| Crystal | Symmetry | System | Functional | Remark | Result |
|---|---|---|---|---|---|
| SrBe2N2 | I4/mcm, No. 140 | Ho_Sr center, at the allowed chemical potentials that minimize its formation energy | ML-r2SCAN with HSE06 band edges | further charges may be stable | formation energy with Fermi level in mid gap 0.20 eV |
| Bi2Te3 monolayer/PdTe2 | - | - | ML-r2SCAN+rVV10 | - | unrelaxed work of separation 0.30 J/m² |
| film of Hf2Cu on InGaAs2(001) | - | - | ML-r2SCAN with HSE06 band edges | this method failed a lab check | electron barrier -0.18 eV |
| β-Al1.5In0.25Ga0.25O3/β-AlGaO3 heterojunction, strained to β-Al0.25In0.25Ga1.5O3 (010) | - | - | an ML model of a dielectric-dependent hybrid + spin-orbit coupling | this method failed a lab check | hole barrier from the first layer into the second -0.20 eV |
| melt-quenched amorphous 84CaO-16GeO2 (mol%) | - | - | ML-r2SCAN+rVV10 | a learned potential made the glass | density 3.29 g/cm³ |
| MgSc/a-HfO2 stack, with 4.5 O/nm² at the interface | - | - | ML-r²SCAN | a learned potential made the glass | unrelaxed work of separation 3.48 J/m² |
| YSc2N3 | C2/m | - | ML-r²SCAN | - | bulk modulus 197 GPa |
| Mg2BeTa6O11 | P3m1, No. 156 | - | ML-r2SCAN+U | - | bulk modulus 199 GPa |